Values estimated by a neural network for possibly hypothetical materials (not calculations).

According to ML-r²SCAN+rVV10, Si$_{0.4}$B$_{0.33}$Ge$_{0.17}$Sr$_{0.1}$O$_{1.735}$ glass (remark: a learned potential made the glass) has a ρ of 2.73 g/cm^3.

According to ML-HSE06 + SOC, GaAs/In0.8125Al0.1875P on GaSb(110) (remark: this method failed a lab check) has a valence band lineup (GaAs measured from In$_{0.8125}$Al$_{0.1875}$P) of 0.57 eV.

According to an ML model of a dielectric-dependent hybrid + SOC, the interface of LaYO$_3$ with SrHfO$_3$ on SrTiO$_3$(001) (remark: this method failed a lab check) has a valence band lineup (LaYO$_3$ measured from SrHfO$_3$) of 0.50 eV.

According to ML-HSE, In vacancy in In3GaAs4 (P-43m) (remark: further charges may be stable) has an ε(+/0) − E$_v$ of 0.56 eV.

At the ML-r²SCAN+rVV10 with HSE06 band edges level, N vacancy in C5H8Cu2N4 (Pna21) (remark: further charges may be stable) shows an ε(+/0) − E$_v$ of 0.82 eV.

At the ML model of a dielectric-dependent hybrid + SOC level, Ca0.5Pb0.5Zr0.5Ge0.5O3/NaSbO3 on K0.5Ag0.5TaO3(001) (remark: this method failed a lab check) shows a valence band lineup (Ca$_{0.5}$Pb$_{0.5}$Zr$_{0.5}$Ge$_{0.5}$O$_3$ measured from NaSbO$_3$) of 1.64 eV.

According to ML-r²SCAN, Sr$_2$AgSi$_3$ (#69) has an estimated bandgap energy of 0.00 eV.

According to ML-r²SCAN+rVV10 with HSE06 band edges, Bi(0001) deposited on Li$_3$PO$_4$(110) (lithiophosphate structure) has an electron injection barrier of 5.10 eV.

According to ML-r²SCAN, La$_{0.64}$P$_{0.2}$Mg$_{0.16}$O$_{1.62}$ glass (remark: a learned potential made the glass) has a static relative permittivity of 19.2.

At the ML-r²SCAN level, YNi$_2$Ge$_3$ (#139) shows a bulk modulus B of 122 GPa.

At the ML-r²SCAN level, Nb$_6$Si$_3$IrPd$_2$Pt$_4$ (20$\bar{1}$) (#12) shows a work function Φ of 4.47 eV.

At the ML-HSE06 + SOC level, the interface of MgSTe (Te content 56.25%) with InAlAs (In content 81.25%) on Zn$_{0.125}$Cd$_{0.875}$Se(001) (remark: this method failed a lab check) shows a conduction band lineup (In$_{0.8125}$Al$_{0.1875}$As measured from MgS$_{0.4375}$Te$_{0.5625}$) of -1.28 eV.

According to ML-r²SCAN, ZrTl$_3$ (211) (#139) has a work function Φ of 3.89 eV.

According to ML-r²SCAN, KNaZnS$_2$ (11$\bar{1}$) (#15) has an ionization energy of 4.36 eV.

At the ML-r²SCAN level, Si$_{0.65}$Ti$_{0.35}$O$_2$ glass (remark: a learned potential made the glass) shows a static relative permittivity of 6.78.

At the ML-r²SCAN level, BaSc2Ge3O10 (P21/m) shows a low-frequency dielectric constant of 11.4.